Values estimated by a neural network for materials that may not exist (not calculations)

[ML-r2SCAN+rVV10] monolayer arsenene on Mg(0001): unrelaxed W_sep = 0.47 J/m^2
[ML-r2SCAN+rVV10] GaS monolayer contacted by HfN (100): unrelaxed W_sep = 1.91 J/m^2
[ML-r2SCAN+rVV10] monolayer BiOBr on Bi(01-12): unrelaxed W_sep = 0.25 J/m^2
[ML-r2SCAN+rVV10] PdSe2 monolayer contacted by 1T-TaS2: unrelaxed W_sep = 0.29 J/m^2